These calculated values have been blurred a little, so none is exact

approximate hybrid DFT (HSE06) gives a defect pair of a silicon atom occupying a gallium lattice site and a tin atom occupying a gallium lattice site (SiGa–SnGa) in GaN (remark: at or just beyond a band edge in HSE06) an E(2+/0) - E_VBM of 3.37 eV.
approximate hybrid DFT (HSE06) gives an yttrium atom occupying a zirconium lattice site (YZr) in HfZrO4 [Pc] (ordered arrangement of the alloy atoms) (remark: the host may rearrange around Y_Zr(+1)) an E(1+/0) - E_VBM of -0.35 eV.
approximate hybrid DFT (HSE06) gives Y on Hf's site in monoclinic HfO2 [P21/c] an E(0/1-) - E_VBM of 0.37 eV.
approximate hybrid DFT (HSE06) gives a defect pair of a tin atom occupying a gallium lattice site and a missing indium atom (SnGa–VIn) in InGaZnO4 [P2/m] (ordered arrangement of the alloy atoms) (remark: the host may rearrange around Sn_Ga–v_In(+1); Sn_Ga–v_In(-1) can rearrange into a lower defect; Sn_Ga–v_In can rearrange into a lower defect) an E(1+/1-) - E_VBM of 0.76 eV.
approximate hybrid DFT (HSE06) predicts that a defect pair of a chlorine atom occupying an oxygen lattice site and a zinc atom occupying a copper lattice site (ClO–ZnCu) in Cu2O [Pn-3m] (remark: the host may rearrange around Cl_O–Zn_Cu(-1); the host may rearrange around Cl_O–Zn_Cu(-2)) has an E(1-/2-) - E_VBM of 1.62 eV.
approximate hybrid DFT (HSE06) gives a defect pair of a nitrogen atom occupying an oxygen lattice site and a silicon atom occupying a zirconium lattice site (NO–SiZr) in monoclinic ZrO2 [P21/c] an E(2+/1-) - E_VBM of 2.53 eV.
approximate hybrid DFT (HSE06) predicts that the hydrogen interstitial (H_i) in CdTe has an E(1+/1-) - E_VBM of 1.34 eV.
approximate hybrid DFT (HSE06) gives C on Si's site next to interstitial K in alpha-quartz SiO2 [P3221] (remark: the host may rearrange around C_Si–K_i(-1)) an E(0/1-) - E_VBM of 5.59 eV.
approximate hybrid DFT (HSE06) predicts that Al on Si's site next to Ti on Hf's site in HfSiO4 [I41/amd] has an E(0/1-) - E_VBM of 0.71 eV.
approximate hybrid DFT (HSE06) gives a defect pair of a boron substitutional and a platinum substitutional (BSi–PtSi) in Si an E(0/1-) - E_VBM of 0.61 eV.
approximate hybrid DFT (HSE06) gives a zirconium atom occupying a lanthanum lattice site (ZrLa) in A-type La2O3 an E(1+/1-) - E_VBM of 5.33 eV.
approximate hybrid DFT (HSE06) gives B on Al's site next to a vacancy of Al in wurtzite AlN [P63mc] (remark: B_Al–v_Al can rearrange into a lower defect) an E(1+/0) - E_VBM of 1.21 eV.